Surrogate-model predictions

polar orthorhombic HfO2 (Pca2_1, No. 29), tantalum–titanium defect pair (TaHf–TiHf) / surrogate DFT-HSE06 (remark: shallow levels aren't counted) / E(5−/4−) - E_VBM 5.61 eV